Machine-learning estimates, not calculations

{"formula": "gallium(III) nitride (GaN)", "case": "substitutional fluorine impurity at the nitrogen site complexed with a vacant nitrogen site", "xc": "ML-estimated HSE06", "binding energy (positive if they attract) (F_N(0) + v_N(-1) → F_N–v_N(-1)) [eV]": 0.88}
{"formula": "monoclinic zirconium oxide", "sg": "No. 14", "case": "substitutional silicon impurity at the zirconium site complexed with a substitutional zinc impurity at the zirconium site", "xc": "ML-estimated HSE06", "binding energy (positive if they attract) (Si_Zr(0) + Zn_Zr(-2) → Si_Zr–Zn_Zr(-2)) [eV]": 0.68}